| formula | space group | method | n (E ∥ c, λ = 589 nm) |
|---|---|---|---|
| orthorhombic CsVMoH$_{6}$ | No. 74 | ML-r2SCAN+U shifted to the HSE06 gap | 2.6 |